Cr<sub>4</sub>HfIr<sub>2</sub>Rh<sub>6</sub>Zn<sub>3</sub> (P-6m2) by ML-r²SCAN → modulus of rigidity 86 GPa